Machine-learning estimates, not calculations

Im-3m Ir3Ge7(100) on a Pnma TiB(001) substrate by ML-r²SCAN+rVV10 -> ideal work of separation (W_sep) 3.62 J/m^2